# Approximate values from a learned model for real and hypothetical materials (not simulated directly)

formula & theory & interfacial energy σ [J/m2] \\
\hline
Ti2Pd on InAlP2(110) & ML-r2SCAN & -0.02 \\
BAs(001)/Sc$_{3}$Si$_{5}$ interface & ML-r2SCAN & 0.41 \\
Ta5Sb4 on β-Ga2O3(100) & ML-r2SCAN & 0.50 \\
SiGe(110)/ZrNi$_{2}$Ga interface & ML-r2SCAN & 0.26 \\
CdTe(001)/Ni$_{3}$Sb interface & ML-r2SCAN & 0.72 \\
Si(001)/CuS$_{2}$ interface, with segregated Zn & ML-r2SCAN & -0.21 \\
AlGaAs$_{2}$(110)/PdZn interface & ML-r2SCAN & 0.93 \\
BeTe(001)/CoGa$_{3}$ interface & ML-r2SCAN & 0.77 \\
GaN(000-1)/Pd$_{3}$Pb interface & ML-r2SCAN & 1.15 \\
CdZnTe$_{2}$(110)/Ti$_{3}$Au interface & ML-r2SCAN & 0.64 \\
HfSi2 on Ga2AsP(110) & ML-r2SCAN & 0.70 \\
CdS(000-1)/TiH$_{2}$ interface & ML-r2SCAN & -0.27 \\
InAlP$_{2}$(001)/Mo$_{8}$P$_{5}$ interface & ML-r2SCAN & 1.04 \\
InP(110)/Ru$_{2}$Si interface & ML-r2SCAN & 0.79 \\
β-Ga$_{2}$O$_{3}$(001)/V$_{3}$Pd interface & ML-r2SCAN & -0.07 \\
InAs(110)/ScPd interface & ML-r2SCAN & -0.16 \\